A fitted model's guesses for possibly hypothetical materials:

Calculations on Nb8O24Rb7Tl (P21/c) with ML-r2SCAN yield an ion-clamped dielectric constant of 3.91.

Calculations on Nd2O3 (Ia-3) with ML-r2SCAN yield an ion-clamped dielectric constant of 3.94.

Calculations on Ga23N5O27 (P1) with ML-PBE0 yield an ion-clamped dielectric constant of 3.77.

Calculations on Ca5MnSe6 (C2/m) with ML-HSE06 yield an ion-clamped dielectric constant of 5.39.

Calculations on Ge4Li2S4Sc6SiTe12 (P4mm) with ML-r2SCAN yield an ion-clamped dielectric constant of 14.7.

With ML-r2SCAN, we obtain for LaTa3O9 (C2/m) an optical dielectric constant calculated with r2SCAN of 5.04.

Calculations on LiMoO6V (C2/m) with ML-HSE06 yield an ion-clamped dielectric constant of 4.19.

Calculations on CsRb2KSb2O5 (Cm) with ML-r2SCAN yield an optical dielectric constant calculated with r2SCAN of 3.06.

With ML-r2SCAN, we obtain for Rb2HfTe3 (C2/m) an optical dielectric constant calculated with r2SCAN of 6.35.

With ML-HSE06, we obtain for K3O8V (I-42m) an ion-clamped dielectric constant of 2.64.

Calculations on KBiTeSe (R3m) with ML-HSE06 yield an ion-clamped dielectric constant of 9.3.

With ML-r2SCAN+U and HSE06, we obtain for Cd3Co3F20Fe2Hg2 (P-1) an ion-clamped dielectric constant of 2.65.

With ML-HSE06, we obtain for Ba4Ga2O13Sn3 (P-1) an ion-clamped dielectric constant of 3.56.

With ML-HSE06, we obtain for LaPSe4 (I-4) an ion-clamped dielectric constant of 6.27.

With ML-r2SCAN, we obtain for As4Mg5Sr (P-3m1) an ion-clamped dielectric constant of 8.3.

Calculations on HMgMnO2 (P212121) with ML-r2SCAN yield an optical dielectric constant calculated with r2SCAN of 3.97.